| Formula | Symmetry | Theory | Result |
|---|---|---|---|
| CuV₃N₂ | P6̄m2 | ML-r²SCAN | estimated band gap 0.00 eV |
| Ru(0001) on BeAl2O4(101) (olivine structure) | - | ML-r²SCAN+rVV10 with HSE06 band edges | Schottky barrier to the conduction band 4.71 eV |
| SrAl₂Te₄ | Cm | ML-r²SCAN and r²SCAN+rVV10 | static k value 11.6 |
| Sr8Eu3Sc4InO20 | P-1 | ML-r²SCAN | clamped-ion dielectric permittivity ε(∞) 4.10 |